Surrogate-model predictions

[ML-predicted HSE06] zinc-blende SiGe (F-43m), Be on Si's site next to a vacancy of Si, an ordered alloy: complex binding energy with E_F at the conduction band's bottom = -0.65 eV